{"compound": "glassy Al0.73Ta0.27OxNy (N/(N+O) = 0.2)", "method": "ML-DFT-r2SCAN", "remark": "a learned potential made the glass", "ε(0)": 12.2}
{"compound": "glassy Hf0.66Y0.28Ti0.06O1.86", "method": "ML-DFT-r2SCAN", "remark": "a learned potential made the glass", "ε(0)": 19.7}
{"compound": "amorphous P29Zr26Sr24Ta21 oxynitride with 40% N", "method": "ML-DFT-r2SCAN", "remark": "a learned potential made the glass", "ε(0)": 15.7}
{"compound": "glassy Ti0.48La0.36Zr0.16O1.82", "method": "ML-DFT-r2SCAN", "remark": "a learned potential made the glass", "ε(0)": 25.4}
{"compound": "amorphous Hf88Al7Ca5 oxynitride with 51% N", "method": "ML-DFT-r2SCAN", "remark": "a learned potential made the glass", "ε(0)": 23.4}
{"compound": "amorphous Se41Ti40Al19 oxide", "method": "ML-DFT-r2SCAN", "remark": "a learned potential made the glass", "ε(0)": 13.4}
{"compound": "glassy Si0.61P0.28Hf0.11O2.14", "method": "ML-DFT-r2SCAN", "remark": "a learned potential made the glass", "ε(0)": 4.78}
{"compound": "glassy Al0.64Ba0.36O1.32", "method": "ML-DFT-r2SCAN", "remark": "a learned potential made the glass", "ε(0)": 10.9}